Machine-learning estimates, not calculations

{"formula": "Pm-3m MgPd(110) on Fd-3m Ti2C(100)", "xc": "ML-predicted r2SCAN+rVV10", "work of separation [J/m²]": 2.4}
{"formula": "P63/mmc AuSn(10-11) on P212121 Ag2SiO3(001)", "xc": "ML-predicted r2SCAN+rVV10", "remark": "this method failed a lab check: work of separation", "work of separation [J/m²]": 1.6}
{"formula": "W(100) (Im-3m)/Ti3InN(111) (Pm-3m)", "xc": "ML-predicted r2SCAN+rVV10", "work of separation [J/m²]": 4.7}
{"formula": "Pd(001) on Al2SiO5(101) (andalusite structure)", "xc": "ML-predicted r2SCAN+rVV10", "remark": "this method failed a lab check: a work of adhesion's change between two substrates", "work of separation [J/m²]": 1}
{"formula": "Pnma PdSi(111) on R-3m Ti5Al2C3(0001)", "xc": "ML-predicted r2SCAN+rVV10", "work of separation [J/m²]": 4.4}
{"formula": "Cr3C2(001) (Pnma)/YP(100) (Fm-3m)", "xc": "ML-predicted r2SCAN+rVV10", "work of separation [J/m²]": 2.6}
{"formula": "P63/mmc AuSn(0001) on R-3m TlBiTe2(0001)", "xc": "ML-predicted r2SCAN+rVV10", "remark": "this method failed a lab check: work of separation", "work of separation [J/m²]": 0.5}
{"formula": "C2/m CuAl(11-2) on I4/mcm CoSn2(101)", "xc": "ML-predicted r2SCAN+rVV10", "work of separation [J/m²]": 2.1}
{"formula": "NdTe(100) (Fm-3m)/Nb3B2(100) (P4/mbm)", "xc": "ML-predicted r2SCAN+rVV10", "work of separation [J/m²]": 2.2}
{"formula": "LaPd3(100) (Pm-3m)/YPO4(110) (I41/amd)", "xc": "ML-predicted r2SCAN+rVV10", "remark": "this method failed a lab check: work of separation", "work of separation [J/m²]": 0.9}
{"formula": "LaZn(110) (Pm-3m)/SiO2(110) (I-42d)", "xc": "ML-predicted r2SCAN+rVV10", "remark": "this method failed a lab check: work of separation", "work of separation [J/m²]": 2.3}
{"formula": "Cu(111) (Fm-3m)/ZrW2(100) (Fd-3m)", "xc": "ML-predicted r2SCAN+rVV10", "work of separation [J/m²]": 3.9}
{"formula": "TiGa3(001) (I4/mmm)/InAs(100) (F-43m)", "xc": "ML-predicted r2SCAN+rVV10", "remark": "this method failed a lab check: work of separation", "work of separation [J/m²]": 2.1}
{"formula": "LiNbO2(0001) (P63/mmc)/Ca4As2O(001) (I4/mmm)", "xc": "ML-predicted r2SCAN+rVV10", "work of separation [J/m²]": 1}
{"formula": "NdB6(111) (Pm-3m)/Ta5N6(0001) (P63/mcm)", "xc": "ML-predicted r2SCAN+rVV10", "work of separation [J/m²]": 2.2}
{"formula": "Pt2Ge3(001) (Pnma)/Ru(0001) (P63/mmc)", "xc": "ML-predicted r2SCAN+rVV10", "work of separation [J/m²]": 3.3}